Machine-learning estimates, not calculations

ML-estimated HSE06 predicts that the W_Cd–v_Cd complex in zinc blende cadmium telluride (remark: shallow levels aren't counted) has a transition level below conduction band (0/-1) of 0.35 eV.

surrogate HSE06 predicts that the Ti_Ga–Ti_Ga complex in 3C-gallium phosphide (remark: shallow levels aren't counted) has a transition level below conduction band (+2/+1) of 1.69 eV.

ML-HSE06 gives the Mg_Ge–Se_O complex in hexagonal germanium dioxide (remark: shallow levels aren't counted) a transition level below conduction band (+3/+2) of 4.48 eV.

surrogate HSE06 gives C on O's site next to interstitial Fe in monoclinic HfO2 [P21/c] (remark: shallow levels aren't counted) a transition level below conduction band (+4/+2) of 3.35 eV.

surrogate HSE06 predicts that the N_O–Cr_i complex in alpha-quartz silica (remark: shallow levels aren't counted) has a transition level below conduction band (0/-1) of 1.46 eV.

surrogate HSE06 predicts that the La_Zr–N_i complex in monoclinic zirconia (remark: shallow levels aren't counted) has a transition level below conduction band (+1/0) of 3.1 eV.

surrogate HSE06 gives the C_O–Zr_Mg complex in magnesium oxide [Fm-3m] (remark: shallow levels aren't counted) a transition level below conduction band (+2/+1) of 4.53 eV.

estimated HSE06 predicts that the Mo_Ga–Ga_i complex in monoclinic gallium oxide (remark: shallow levels aren't counted) has a transition level below conduction band (+4/+3) of 2.43 eV.

estimated HSE06 predicts that the F_N–Ga_i complex in alpha-gallium nitride (remark: shallow levels aren't counted) has a transition level below conduction band (0/-1) of 0.1 eV.

surrogate HSE06 gives the Sc_Zn–v_Zn complex in wurtzite zinc oxide [P63mc] (remark: shallow levels aren't counted) a transition level below conduction band (0/-1) of 1.84 eV.

ML-predicted HSE06 predicts that the Cl_N–N_Si complex in sinoite (disilicon dinitride oxide) (remark: shallow levels aren't counted) has a transition level below conduction band (-1/-2) of 1.61 eV.

ML-estimated HSE06 predicts that Mg on Hf's site next to P on O's site in HfZrO4 [Pc] (an ordered alloy) (remark: shallow levels aren't counted) has a transition level below conduction band (+1/-1) of 2.47 eV.

surrogate HSE06 gives Na on Si's site next to Ti on Si's site in β-Si3N4 [P63/m] (remark: shallow levels aren't counted) a transition level below conduction band (0/-1) of 4.85 eV.

surrogate HSE06 predicts that S on Ge's site next to interstitial Cl in diamond-cubic Ge [Fd-3m] (remark: shallow levels aren't counted) has a transition level below conduction band (+1/0) of 0.09 eV.

estimated HSE06 predicts that the Sr_Ga–Ti_In complex in IGZO [P2/m] (ordered arrangement of the alloy atoms) (remark: shallow levels aren't counted) has a transition level below conduction band (+1/0) of 2.49 eV.

ML-estimated HSE06 predicts that Ag on Si's site next to Pd on Si's site in diamond cubic Si [Fd-3m] (remark: shallow levels aren't counted) has a transition level below conduction band (0/-1) of 0.52 eV.

surrogate HSE06 gives Se on O's site next to Ta on Y's site in cubic Y2O3 [Ia-3] (remark: shallow levels aren't counted) a transition level below conduction band (0/-1) of 0.38 eV.

ML-estimated HSE06 gives the Ca_Sn–In_Sn complex in rutile tin dioxide [P42/mnm] (remark: shallow levels aren't counted) a transition level below conduction band (-1/-2) of 1.4 eV.

ML-estimated HSE06 gives the La_Al–v_N complex in 2H-aluminum nitride (remark: shallow levels aren't counted) a transition level below conduction band (+3/+2) of 4.44 eV.

ML-estimated HSE06 predicts that the Zn_In–Cr_i complex in c-indium oxide (remark: shallow levels aren't counted) has a transition level below conduction band (+2/+1) of 0.76 eV.

ML-predicted HSE06 gives Br on C's site next to interstitial Cu in C [Fd-3m] (remark: shallow levels aren't counted) a transition level below conduction band (+1/0) of 2.35 eV.

ML-predicted HSE06 gives the La_Al–F_i complex in α-alumina [R-3c] (remark: shallow levels aren't counted) a transition level below conduction band (0/-1) of 6.1 eV.

ML-predicted HSE06 predicts that Se on O's site next to a vacancy of La in hexagonal La2O3 [P-3m1] (remark: shallow levels aren't counted) has a transition level below conduction band (+1/-1) of 3.05 eV.

surrogate HSE06 gives the Al_Hf–Si_Hf complex in zircon-type hafnium silicate (remark: shallow levels aren't counted) a transition level below conduction band (0/-1) of 6.11 eV.